These calculated values have been blurred a little, so none is exact.

System: Al substituting for Ge or Si at the interface of Ge grown on Si0.25Ge0.75(001) (1.59 x 10^14 cm^-2) (remark: the alloy is an ordered stand-in); functional: approximate r²SCAN; E_rel (replacing Ge, Si0.25Ge0.75 atomic layer 3, ref. main interface site): 0.08 eV.
In the case of an interfacial Tl_Ge or Tl_Si defect in the Ge/Si(001) heterostructure (1.69 x 10^14 cm^-2), the energy on the substitutional site in the interior of Si relative to the main interface site from approximate HSE is about 0.5 eV.
The energy for Al-site substitution in the second Al0.25Ga0.75As atomic layer with respect to the main interfacial site that approximate r²SCAN assigns to Al- or Ga-site Si at the Al0.25Ga0.75As-on-GaAs(001) interface (1.56 x 10^14 cm^-2) is about 0.0 eV.
In the case of C substituting for Ge or Si at the Si/Si0.75Ge0.25(001) interface (1.66 x 10^14 cm^-2) (remark: the alloy is an ordered stand-in), the dopant energy on the Ge sublattice deep inside Si0.75Ge0.25, relative to the primary interface site from approximate HSE is about 0.10 eV.
The dopant energy on the P sublattice deep inside In0.5Ga0.5P, relative to the primary interface site for S substituting for P at the In0.5Al0.5P/In0.5Ga0.5P(001) heterointerface (1.55 x 10^14 cm^-2), according to approximate HSE, is about -0.05 eV.
The energy of the Ge-site substitutional defect in the first atomic layer on the Si0.5Ge0.5 side, relative to the primary interface site for As in place of Ge or Si at the interface of Si0.5Ge0.5 on Ge(001) (1.55×10¹⁴ per cm²) (remark: the alloy is an ordered stand-in), according to approximate r²SCAN, is about 0.04 eV.
For Al- or Ga-site Be at the Al0.25Ga0.75As-on-GaAs(001) interface (1.56 x 10^14 cm^-2), the E_rel (replacing Ga, GaAs atomic layer 3, ref. main interface site) at the approximate HSE level of theory is about 0.00 eV.
Method: approximate HSE; property: solute energy relative to the main interface site (Si site, third atomic layer on the Si side); structure: an interfacial Sb_Ge or Sb_Si defect in the Ge/Si(110) heterostructure (1.59 x 10^14 cm^-2); value: about -0.1 eV.
Approximate HSE predicts the energy on the substitutional site in the interior of Ge relative to the main interface site for Bi substituting for Ge or Si at the interface of Ge grown on Si0.25Ge0.75(001) (1.59 x 10^14 cm^-2) (remark: the alloy is an ordered stand-in) to be about 0.04 eV.
